These calculated values have been blurred a little, so none is exact

At the approximate HSE06 level, the Al monovacancy directly beside substitutional Si on the Al site in α-Al2O3 (R-3c) (remark: Si_Al–v_Al(+2) can rearrange into a lower defect; the host may rearrange around Si_Al–v_Al(+2); Si_Al–v_Al can rearrange into a lower defect; the host may rearrange around v_Al(+1); v_Al can rearrange into a lower defect) shows a binding energy (attraction positive) for Si_Al(+1) + v_Al(+1) → Si_Al–v_Al(+2) of 0.2 eV.
According to approximate HSE06, Pt on Si's site next to interstitial Li in diamond cubic Si has a binding energy (positive if they attract) (between neutral defects) of 1.1 eV.
At the approximate HSE06 level, a Sr_Hf substitution beside Al on the Zr site in Hf0.5Zr0.5O2 in hafnia's polar orthorhombic form, with Hf and Zr in alternate (001) planes (remark: the host may rearrange around Al_Zr–Sr_Hf(-1)) shows an energy gain upon Al_Zr(-1) + Sr_Hf(0) → Al_Zr–Sr_Hf(-1) of 1.73 eV.
According to approximate HSE06, Zr at an Al site paired with a vacancy on the Al site in wurtzite AlN (P63mc) (remark: v_Al can rearrange into a lower defect) has a binding energy of the pair in charge state 0 of 2 eV.
At the approximate HSE06 level, a single C vacancy in the first coordination shell of an interstitial H atom in 3C-SiC (remark: the atom fills the vacancy) shows a stabilization energy of the pair in v_C(+2) + H_i(+1) → v_C–H_i(+3) of 0.93 eV.
At the approximate HSE06 level, the 1NN complex of Sn on the Si sublattice with K at an interstitial site in alpha-quartz SiO2 (remark: the host may rearrange around Sn_Si–K_i(0)) shows a binding energy (positive if they attract) (between neutral defects) of 2.65 eV.
According to approximate HSE06, lanthanum in place of one hafnium atom paired with nitrogen substituting for oxygen in monoclinic HfO2 (remark: La_Hf–N_O(+5) may not be converged; N_O(+5) may not be converged) has a binding energy (positive if they attract) (La_Hf(0) + N_O(+5) → La_Hf–N_O(+5)) of 0.78 eV.
At the approximate HSE06 level, Fe replacing a Ga atom next to Zn at a Ga site in β-Ga2O3 shows a binding energy evaluated at the host's own trapped hole's level of 0.16 eV.